# Properties predicted by machine learning for real and hypothetical materials (not first-principles results)

Within ML-r2SCAN, Mg3RhAu [Cmcm] is found to have an absorption cross section per unit volume of a small sphere in water from 700 to 1350 nm of 4.71 μm²/μm³.